Values estimated by a neural network for real and hypothetical materials (not simulated directly)

NdOBr (P4/nmm), Se on Br's site
functional: ML-DFT-HSE06
remark: further charges may be stable; 4f levels left out
(0/−1) acceptor level above the valence band: 1.85 eV

monoclinic ZrS3 (P21/m), nitrogen incorporated on the sulfur sublattice (NS)
functional: ML-DFT-HSE06
remark: further charges may be stable
(0/−1) acceptor level above the valence band: 1.23 eV